Surrogate-model predictions

crystal	symmetry	case	theory	remark	result
monoclinic ZrO2	-	interstitial Be beside La in place of one Zr atom	ML-HSE06	shallow levels aren't counted	transition level below conduction band (+2/+1) 4.83 eV
cubic BN	-	complex of a Ga atom occupying a B site and a Nb atom occupying a B site	ML-HSE06	-	defect-pair binding energy for Ga_B(0) + Nb_B(0) → Ga_B–Nb_B(0) 0.32 eV
zircon (ZrSiO4)	-	nearest-neighbor pair of substitutional I on the O sublattice and C in place of one Si atom	ML-predicted HSE06	-	complex binding energy for total charge +1 1.57 eV
zinc-blende AlAs	-	Fe_Al-V_Al pair	surrogate HSE06	-	binding energy (attraction positive) for Fe_Al(-1) + v_Al(-2) → Fe_Al–v_Al(-3) -0.16 eV
4H-SiC	-	Sc replacing a Si atom beside Ag substituting for Si	ML-estimated HSE06	-	binding energy, neutral complex from neutral partners 0.3 eV
Hf0.5Zr0.5O2 in hafnia's polar orthorhombic form, with Hf and Zr in alternate (001) planes	-	Be-on-Zr substitution and In on the Hf sublattice on neighbouring sites	ML-predicted HSE06	-	binding energy (positive if they attract) (between neutral defects) 1.22 eV
Ga2O3	-	Nb on interstitial sites [+3], β-phase	ML-predicted HSE06	-	activation energy for migration 1.19 eV
tungstenite (WS2)	P63/mmc	complex of a C atom occupying a S site and a Ni interstitial	ML-predicted HSE06	-	binding energy (positive if they attract) (C_S(-1) + Ni_i(+1) → C_S–Ni_i(0)) 1.31 eV
wurtzite AlN	-	Y on the Al site beside a Si_N substitution	ML-HSE06	-	pair binding energy at total charge +2 0.85 eV
bixbyite In2O3	Ia-3	N on O's site next to interstitial Ni	ML-predicted HSE06	-	E_B (neutral) 1.54 eV
α-Al2O3	-	Fe_Al-F_i pair	ML-HSE06	shallow levels aren't counted	ε(+1/0) referenced to the valence band edge 1.03 eV
hexagonal La2O3	P-3m1	Cd on La's site next to In on La's site	estimated HSE06	shallow levels aren't counted	ε(+1/0) referenced to the valence band edge 0.73 eV
zinc-blende GaAs	-	Sn substituting for Ga directly beside one Fe atom in an interstitial position	ML-predicted HSE06	-	energy lowering upon pairing, Sn_Ga(+1) + Fe_i(0) → Sn_Ga–Fe_i(+1) 0.01 eV
monoclinic HfO2	-	Si_Hf substitution next to Te substituting for O	estimated HSE06	-	binding energy (positive if they attract) (Si_Hf(0) + Te_O(+8) → Si_Hf–Te_O(+8)) 2.84 eV
alpha-GaN	-	O interstitial with In occupying one Ga site as its nearest neighbour	ML-HSE06	-	fixed-charge binding energy (q = -2) 0.16 eV
TiO2	I41/amd	Ni_i [+1], anatase	ML-predicted HSE06	-	migration enthalpy 0.68 eV
garnet Y3Al5O12	-	S interstitial, q = -2	ML-predicted r2SCAN	-	migration energy 1.14 eV
diamond cubic Si	Fd-3m	Pd_Si substitutional defect as a nearest neighbour of an extra Na atom between lattice sites	ML-estimated HSE06	-	charge-conserving binding energy for Pd_Si(-1) + Na_i(+1) + e⁻ → Pd_Si–Na_i(-1) 0.78 eV
zincite (ZnO)	-	complex of a single Zn interstitial and one Sc atom in place of a host Zn atom at nearest-neighbour separation	surrogate HSE06	-	equilibrium binding energy at the conduction band's bottom -0.26 eV
crystalline InGaZnO4, with Ga and Zn ordered in rows	-	complex of Ge at a Zn site and Mg replacing a Ga atom	ML-estimated HSE06	-	binding energy (positive if they attract) (Fermi level at the conduction band's bottom) 0.75 eV
bulk 2H-MoS2	-	Zr on Mo's site next to interstitial N	surrogate HSE06	shallow levels aren't counted	transition level above valence band (0/-1) 0.1 eV
Ge	-	P_Ge–V_Ge complex [-2], diamond-cubic	surrogate r2SCAN	-	kinetic barrier to long-range diffusion 1.2 eV
fluorite CaF2	-	one Mo atom in place of a host Ca atom directly beside Be substituting for Ca	surrogate HSE06	shallow levels aren't counted	-1/-2 level, VBM-referenced 8.44 eV
NiSi	Pnma	Ge migration by the vacancy mechanism, orthorhombic, on Si's site, paired with a vacancy of Si	surrogate r2SCAN	-	hopping barrier for long-range diffusion 1.6 eV
cubic Y2O3	-	1NN complex of Sb at a site normally held by Y with the H_i defect	surrogate HSE06	shallow levels aren't counted	+1/-1 ionization level above the VBM 3.63 eV
zinc-blende CdTe	-	first-neighbour pair formed by one C atom in place of a host Cd atom and the C_i defect	ML-estimated HSE06	-	binding energy with the Fermi level at mid-gap 1.35 eV
GeO2	P3121	interstitial C, q = -2, α-quartz	ML-estimated r2SCAN	-	migration barrier 1.95 eV
rock-salt ZrN	-	vacancy-mediated Sr_Zr (V_Zr partner)	ML-estimated r2SCAN	-	kinetic barrier to long-range diffusion 3.61 eV
GaP	F-43m	interstitial Ge in the +2 charge state, zinc-blende	estimated HSE06	-	migration barrier 1.43 eV
ZnTe	F-43m	C-on-Te substitution immediately neighbouring a single Se atom replacing Te	ML-predicted HSE06	-	binding energy (positive if they attract) (C_Te(-2) + Se_Te(0) → C_Te–Se_Te(-2)) 0.04 eV
beta-Si3N4	P63/m	Ga occupying one Si site in the first coordination shell of a single Hf atom replacing Si	ML-estimated HSE06	-	binding energy (positive if they attract) (Ga_Si(-1) + Hf_Si(-2) → Ga_Si–Hf_Si(-3)) -0.88 eV